Surrogate-model predictions

At the surrogate r2SCAN+rVV10 level, MgB<sub>2</sub>(10-10) [P6/mmm] on a KAuO<sub>2</sub>(001) [Pmmm] substrate (remark: this method failed a lab check: work of separation) shows a work of separation W<sub>sep</sub> of 0.45 J/m2.

At the surrogate r2SCAN+rVV10 level, Sr(0001) [P6<sub>3</sub>/mmc] on a Sc<sub>2</sub>C(0001) [P-3m1] substrate shows a work of separation W<sub>sep</sub> of 1.43 J/m2.

At the surrogate r2SCAN+rVV10 level, CrSb(0001) [P6<sub>3</sub>/mmc] on a Co(111) [Fm-3m] substrate shows a work of separation W<sub>sep</sub> of 3.53 J/m2.

At the surrogate r2SCAN+rVV10 level, YB<sub>12</sub>(110) [Fm-3m] on a BaZrO<sub>3</sub>(100) [Pm-3m] substrate (remark: this method failed a lab check: work of separation) shows a work of separation W<sub>sep</sub> of 1.8 J/m2.